Machine-learning estimates, not calculations

Q: What does ML-estimated HSE06 give for a nearest-neighbor S<sub>C</sub>–Au<sub>C</sub> pair in 4H-carborundum?
A: The pair binding energy for neutral defects (positive = bound) is 3.21 eV.

Task: estimate the surrogate HSE06 result for a nearest-neighbor Ni<sub>i</sub>–Na<sub>i</sub> pair in hafnium dioxide (space group Pca2<sub>1</sub>, #29) (remark: shallow levels aren't counted).
Answer: acceptor ionization energy (-/0) 5.12 eV